Surrogate-model predictions

According to surrogate HSE, a cadmium–sodium defect pair (CdZn–NaZn) in cubic ZnS has a pair binding energy (neutral pair from neutral constituents, energy released on pairing) of 0.6 eV.